Machine-learning estimates, not calculations

ZnS (F-43m), +3 state of La atom at an interstitial site, zinc-blende; ML-estimated HSE06; migration barrier 1.27 eV
zinc-blende GaAs, C_As–V_As pair [0]; surrogate r2SCAN; activation energy for migration 2.57 eV
MgO (Fm-3m), Sn migration by the interstitial mechanism, rock-salt, charge 0; estimated r2SCAN; diffusion barrier 0.53 eV
SiC, Ta on interstitial sites [+1], 4H; estimated r2SCAN; rate-limiting migration barrier 2.46 eV
bixbyite Sc2O3, F atom at an interstitial site with charge -1; ML-estimated HSE06; diffusion barrier 1.49 eV
Si2N2O, diffusing Ta interstitials, q = 0, orthorhombic; surrogate HSE06; kinetic barrier to long-range diffusion 0.97 eV
α-Al2O3, Mg in interstitial configuration with charge 0; ML-estimated HSE06; diffusion barrier 1.69 eV
AlAs (F-43m), Pd_int in the 0 charge state, zinc-blende; ML-r2SCAN; diffusion barrier 0.41 eV
ZrSiO4 (I41/amd), Se migration by the interstitial mechanism, zircon-type, charge +2; estimated HSE06; migration barrier 0.82 eV
BN (F-43m), Cr_i in charge state +1, zinc-blende; ML-predicted HSE06; activation energy for migration 1.81 eV
ZnSe (F-43m), interstitially diffusing W, q = 0, zinc-blende; ML-estimated r2SCAN; migration enthalpy 1.11 eV
garnet Y3Al5O12, interstitial Sr in the +2 charge state; surrogate HSE06; energy barrier for diffusion (excluding formation) 1.12 eV
HfSiO4, interstitial Cl atoms, q = +3, zircon-type; ML-predicted r2SCAN; migration enthalpy 1.16 eV
LiTaO3 (R3c), migration of interstitial La, rhombohedral, charge +3; estimated HSE06; migration barrier 2.83 eV
HfO2, interstitial Au atom [0], polar orthorhombic; surrogate HSE06; rate-limiting migration barrier 1.29 eV
AlN (P63mc), migration of interstitial Pd, wurtzite, charge +2; ML-r2SCAN; diffusion barrier 1.51 eV
anatase TiO2, vanadium hopping between interstitial positions, +2 charge state; surrogate r2SCAN meta-GGA; migration barrier 1.18 eV
diamond, I_i [+1]; surrogate HSE06; hopping barrier for long-range diffusion 6.21 eV
ZnO (P63mc), In interstitial carrying total charge +3, wurtzite; surrogate r2SCAN; migration barrier 1.13 eV
In2O3, In-site Sb with an adjacent In vacancy, q = -1, bixbyite; surrogate r2SCAN; migration energy 2.81 eV
SiO2, interstitially diffusing Br, q = -1, α-quartz; ML-predicted HSE06; hopping barrier for long-range diffusion 0.3 eV
rutile SnO2, diffusing Fe interstitials in charge state +2; ML-predicted r2SCAN; hopping barrier for long-range diffusion 0.42 eV
germanium, vacancy-assisted Si on Ge sites (with V_Ge) in the 0 charge state; ML-r2SCAN; energy barrier for diffusion (excluding formation) 1.17 eV
SnO (P4/nmm), W migration by the interstitial mechanism, tetragonal, charge +6; ML-predicted r2SCAN; migration enthalpy 1.59 eV